Estimates from a network trained on simulations for possibly hypothetical materials (not calculations):

Calculations on LiAl2TaW2N6 (space group R-3c) with ML-r2SCAN meta-GGA yield a r2SCAN-calculated ε_inf of 11. Calculations on trigonal KGeIO6 (space group P312) with ML-HSE06 hybrid DFT yield an optical dielectric constant of 2.8. Calculations on tetragonal Ca2MoO4 (space group P4_122) with ML-r²SCAN+U and HSE06 yield an optical dielectric constant of 3.9. Calculations on trigonal BaBAsO5 (space group P3_1) with ML-r2SCAN meta-GGA yield a r2SCAN-calculated ε_inf of 2.9. Calculations on orthorhombic BiSbS3 (space group Pnnm) with ML-r2SCAN meta-GGA yield a r2SCAN-calculated ε_inf of 11. With ML-r²SCANh, we obtain for triclinic YLu2SbO7 (space group P-1) an optical dielectric constant of 3.8. Calculations on K2CdSnS4 (space group I-4) with ML-r²SCAN and r²SCAN+rVV10 yield an optical dielectric constant of 4.3. Calculations on cubic Ag3PSe4 (space group P-43n) with ML-HSE06 hybrid DFT yield an optical dielectric constant of 7.3. Calculations on monoclinic Cs6In5Cu11Te15S (space group Pc) with ML-r2SCAN meta-GGA yield an optical dielectric constant of 8. With ML-HSE06 hybrid DFT, we obtain for orthorhombic NdYSc2O6 (space group Pmn2_1) an optical dielectric constant of 4.1. Calculations on orthorhombic Sr2Bi(CO3)2F3 (space group Pbcn) with ML-r²SCAN and HSE06 yield an optical dielectric constant of 2.8. With ML-r2SCAN meta-GGA, we obtain for triclinic Er6CoBr10 (space group P-1) a r2SCAN-calculated ε_inf of 5.6. With ML-r2SCAN meta-GGA, we obtain for monoclinic RbTmP4O12 (space group P2_1/c) an optical dielectric constant of 2.6. With ML-HSE06 hybrid DFT, we obtain for monoclinic NaGa(NH2)4 (space group C2/c) an optical dielectric constant of 2.5. Calculations on monoclinic Mg3P8Te3 (space group P2_1/m) with ML-r2SCAN meta-GGA yield an optical dielectric constant of 9. With ML-HSE06 hybrid DFT, we obtain for Na3TbCl6 (space group P21/c) an optical dielectric constant of 2.7. Calculations on cubic Cs4PbSn3 (space group P-43n) with ML-r2SCAN meta-GGA yield a r2SCAN-calculated ε_inf of 7.5. With ML-r2SCAN meta-GGA, we obtain for orthorhombic NbVO5 (space group Ama2) a r2SCAN-calculated ε_inf of 4.7. Calculations on tetragonal SrAg2V4O12 (space group P4/nbm) with ML-r2SCAN meta-GGA yield an optical dielectric constant of 4.3. With ML-HSE06 hybrid DFT, we obtain for orthorhombic AgNiFeHfO5 (space group Pmn2_1) an optical dielectric constant of 4.8. Calculations on LiAgHgICl (space group R-3m) with ML-r2SCAN meta-GGA yield a r2SCAN-calculated ε_inf of 4.7. With ML-r2SCAN meta-GGA, we obtain for monoclinic Sb2O5 (space group C2) a r2SCAN-calculated ε_inf of 4.3. With ML-r2SCAN meta-GGA, we obtain for monoclinic SrSO3 (space group P2_1/m) an optical dielectric constant of 3.0. Calculations on RuTe2 (space group Pnnm) with ML-HSE06 hybrid DFT yield an optical dielectric constant of 15. With ML-r²SCANh, we obtain for Li16Am3Ag3Sb4Te8 (space group P3m1) an optical dielectric constant of 8. With ML-HSE06 hybrid DFT, we obtain for tetragonal V3As2O9 (space group P4bm) an optical dielectric constant of 4.0. Calculations on triclinic Ga17O21N3 (space group P1) with ML-r2SCAN meta-GGA yield a r2SCAN-calculated ε_inf of 4.0. Calculations on tetragonal Au2ZnSiS4 (space group I-42m) with ML-r2SCAN meta-GGA yield an optical dielectric constant of 7.1. With ML-r2SCAN meta-GGA, we obtain for monoclinic Ba10CaZn3S14 (space group Cc) a r2SCAN-calculated ε_inf of 4.8. With ML-r2SCAN meta-GGA, we obtain for cubic K4Ga3Ti3O12I (space group P-43n) a r2SCAN-calculated ε_inf of 2.8. Calculations on triclinic Tl(BF4)F (space group P-1) with ML-HSE06 hybrid DFT yield an optical dielectric constant of 2.3. With ML-r2SCAN meta-GGA, we obtain for rhombohedral AgLaO2 (space group R32) an optical dielectric constant of 4.5.